1. Be3Al2SiS8 in P-4: ML-r2SCAN and PBEsol+U largest thickness-shear coupling k² 0 %
2. K$_2$Rb$_8$TeW$_2$S$_{10}$ in Cc: ML-r²SCAN largest thickness-shear coupling k² 1 %
3. AgAuRu2Se5 in Pca21: ML-r²SCAN largest thickness-shear coupling k² 1 %
4. magnesium hexafluoroantimonate in C2: ML-r2SCAN+rVV10 and r2SCAN largest thickness-shear coupling k² 1 %
5. MgPdTeO$_6$ in P312: ML-r²SCAN largest thickness-shear coupling k² 1 %
6. ReRhSOF$_5$ in P3m1: ML-r2SCAN+rVV10 and r2SCAN largest thickness-shear coupling k² 3 %
7. silver aluminum selenide AgAl$_5$Se$_8$ in P$\bar{4}$2m: ML-r2SCAN+rVV10 and r2SCAN largest thickness-shear coupling k² 1 %
8. C$_{12}$H$_{13}$FO$_4$ in P2$_1$: ML-r2SCAN+rVV10 and r2SCAN largest thickness-shear coupling k² 2 %
9. TeW2Se3S3 in I-4m2: ML-r2SCAN+rVV10 and r2SCAN largest thickness-shear coupling k² 0 %
10. YTlSeS in P$\bar{6}$m2: ML-r2SCAN+rVV10 and r2SCAN largest thickness-shear coupling k² 0 %
11. KZnAsO4 in P21: ML-r²SCAN largest thickness-shear coupling k² 4 %
12. mercury beryllium telluride HgBe$_2$Te$_3$ in Cc: ML-r2SCAN+rVV10 and r2SCAN largest thickness-shear coupling k² 0 %
13. CdMg$_2$TeO$_6$ in P1: ML-r2SCAN and HSE06 largest thickness-shear coupling k² 7 %
14. lithium scandium nickel silicide LiScNiSi in F$\bar{4}$3m: ML-r²SCAN largest thickness-shear coupling k² 1 %
15. silver gold fluoride Ag$_5$AuF$_4$ in Cm: ML-r²SCAN largest thickness-shear coupling k² 1 %
16. LuBO2Te in Cmc21: ML-r²SCAN largest thickness-shear coupling k² 0 %